Predictions of a model fitted to DFT for possibly hypothetical materials (not calculations):

Calculations on a-SnO2-Al2O3-ZnO-HfO2 (molar ratio 63.4:9.3:19.7:7.7) with ML-r2SCAN+rVV10 (remark: a learned potential made the glass) yield a density of 6.27 g/cm³.
With ML-r2SCAN+rVV10, we obtain for a-B0.51Si0.49O1.23N0.35 (remark: a learned potential made the glass) a density of 2.12 g/cm³.
Calculations on amorphous ZrO2/TiO2-doped GeO2 (6 mol% ZrO2 and 5 mol% TiO2) with ML-r2SCAN+rVV10 (remark: a learned potential made the glass) yield a density of 3.68 g/cm³.
Calculations on a-La36As30Se28Ge6 with ML-r2SCAN+rVV10 (remark: a learned potential made the glass) yield a density of 5.79 g/cm³.
With ML-r2SCAN+rVV10, we obtain for amorphous Ta56Te44 oxide (remark: a learned potential made the glass) a density of 6.61 g/cm³.
With ML-r2SCAN+rVV10, we obtain for a-Ag45S43Se12 (remark: a learned potential made the glass) a density of 5.85 g/cm³.
Calculations on Ni33Fe28B20Si19 amorphous alloy with ML-r2SCAN (remark: a learned potential made the glass) yield a density of 6.96 g/cm³.
With ML-r2SCAN, we obtain for amorphous Co73Ga16Ti9B2 (remark: a learned potential made the glass) a density of 8.29 g/cm³.